Within ML-r²SCAN+rVV10, single-layer BiOCl supported on Mo(110) is found to have an unrelaxed W_sep of 0.89 J/m^2.
LiYFe2Zr2N6 (Cm) was studied in ML-r2SCAN, where its formation energy per atom equals -1.14 eV atom⁻¹.
Within ML-r²SCAN+rVV10 with HSE06 band edges, orthorhombic RuP₂(101)/cubic InP(110), fit 2 is found to have a valence-band edge of RuP₂ above that of InP of 0.41 eV.
Within an ML model of a learned potential, melt-quenched amorphous Al–As–S (14 at.% Al, 21 at.% As and 65 at.% S) is found to have a dens. of 2.65 g/cm3.